# Machine-learning estimates for real and hypothetical materials (not first-principles results)

Q: What does ML-r2SCAN+rVV10 give for I-42m Cu2CdSnTe4(001) on I4/mcm Hf2Si(101)?
A: The shortest interatomic distance across the interface is 2.36 Å.

Q: What does ML-r²SCAN give for Y2Cu2Sb (P4/mbm)?
A: The reflectivity (450 nm) is 48.6 %.

Q: What does ML-r²SCAN give for LaCrC (C2/m) (remark: probably metallic, and in good metals electrons carry most of the heat)?
A: The κ_min is 0.765 W m⁻¹ K⁻¹.

Q: What does ML-r2SCAN+U give for Co3FeF12 (P-1)?
A: The E-modulus is 82 GPa.